Calculated results with some random noise added

| crystal | symmetry | system | method | remark | result |
|---|---|---|---|---|---|
| silicon | - | substitutional In on the Si sublattice diffusing with a Si vacancy, q = 0, unpaired electrons: 1 | approximate r2SCAN | - | activation energy for migration (in all three dimensions) 2.46 eV |
| polar orthorhombic HfO2 | - | Zr_Hf with a neighbouring V_Hf, q = -4 | approximate HSE06 | The r2SCAN search in 96 sites also met a path whose top is at only about 2.3 eV | migration barrier (within the (0 1 0) plane) 3.22 eV |
| Y2O3 | - | mobile interstitial Sb in the +5 charge state, bixbyite | approximate r2SCAN | r2SCAN's barrier changed by -0.42 eV from the smaller supercell to the larger, so it may not be converged in the cell's size; In r2SCAN a form with the displaced host atom further from the guest, or the host further rearranged, lies up to 0.3 eV below the lowest compact form | migration barrier (in all three dimensions) 2.22 eV |
| zinc-blende BAs | - | Mg on the B site paired with a B vacancy carrying total charge -4 | approximate r2SCAN | The guest and the vacancy have formal charges of one sign, so they may repel, and be kept together only by the definition; The r2SCAN search in 216 sites also met a path whose top is at only about 3.3 eV; The program warned of excitonic_instability at the lowest form or on the highest hop, so an electronic state may not be the lowest; At the highest saddle the closed shell isn't the lowest electronic state; In r2SCAN a state with 2 unpaired electrons is lower at the lowest form or the saddle, and no path was calculated in it | migration barrier (in all three dimensions) 3.88 eV |
| ZrO2 | - | F on the O site paired with a O vacancy, q = +1, tetragonal | approximate HSE06 | At the highest saddle the closed shell isn't the lowest electronic state | migration barrier (within the (0 0 1) plane) 2.43 eV |
| HfSiO4 | - | interstitial F with charge +1, zircon-type | approximate r2SCAN | - | energy barrier for diffusion (excluding formation) (along [1 0 0]) 2.18 eV |
| Sc2O3 | - | Ca_Sc–V_Sc complex [-4], bixbyite | approximate r2SCAN | The guest and the vacancy have formal charges of one sign, so they may repel, and be kept together only by the definition | energy barrier for diffusion (excluding formation) (in all three dimensions) 2.34 eV |
| Al2O3 | C2/m | interstitial sulfur diffusion, θ-phase, charge 0 | approximate r2SCAN | - | long-range migration barrier (along [0 1 0]) 0.32 eV |